Machine-learning estimates, not calculations

With estimated r²SCAN+rVV10, we obtain for LaRh(010) on a NdSb(100) substrate a work of separation of 1.16 J/m².

Calculations on R-3m Bi2Te2S(0001) on Fm-3m SrF2(111) with estimated r²SCAN+rVV10 yield a work of separation of 0.26 J/m².

With estimated r²SCAN+rVV10, we obtain for Fm-3m TiC(100) on Pm-3m CsHgF3(100) (remark: this method failed a lab check: work of separation) a work of separation of 1.27 J/m².

With estimated r²SCAN+rVV10, we obtain for I4/mmm NbGa3(001) on P6/mmm YGa2(10-11) a work of separation of 2.51 J/m².

Calculations on Fm-3m Rh(111) on P-421m BaTe3(100) with estimated r²SCAN+rVV10 (remark: this method failed a lab check: work of separation) yield a work of separation of 2.12 J/m².

Calculations on Y(0001) on Ti-ended Ti2AlC(0001) (211 MAX structure) with estimated r²SCAN+rVV10 (remark: this method has passed no lab check, and failed one on pairs that react) yield a work of separation of 3.05 J/m².

With estimated r²SCAN+rVV10, we obtain for IrO2(110) on a ZrRh3(100) substrate a work of separation of 3.91 J/m².

With estimated r²SCAN+rVV10, we obtain for Pm-3m LaPd3(111) on Pm-3m NdZn(111) a work of separation of 2.51 J/m².

Calculations on fcc Co(110) on a Nb3Al2C(110) substrate with estimated r²SCAN+rVV10 yield a work of separation of 4.18 J/m².

Calculations on NiAl(111) on a TiS3(001) substrate with estimated r²SCAN+rVV10 (remark: this method failed a lab check: work of separation) yield a work of separation of 1.72 J/m².

With estimated r²SCAN+rVV10, we obtain for Pt3Sn(111) on YVO4(100) (zircon structure) (remark: this method failed a lab check: a work of adhesion's change between two substrates) a work of separation of 0.63 J/m².

Calculations on cubic La(111) on a MgAu(100) substrate with estimated r²SCAN+rVV10 yield a work of separation of 2.75 J/m².

With estimated r²SCAN+rVV10, we obtain for P6222 NbGe2(0001) on P63/mmc Na3P(10-10) (remark: this method failed a lab check: work of separation) a work of separation of 1.07 J/m².

With estimated r²SCAN+rVV10, we obtain for Ti2AlC(0001) on a Ba3SnO(110) substrate a work of separation of 1.46 J/m².

With estimated r²SCAN+rVV10, we obtain for Hf5Al3N(0001) on a trigonal La2O3(0001) substrate (remark: this method failed a lab check: work of separation) a work of separation of 1.95 J/m².

Calculations on LaSn3(111) on a Mg3Sb2(0001) substrate with estimated r²SCAN+rVV10 (remark: this method failed a lab check: work of separation) yield a work of separation of 0.92 J/m².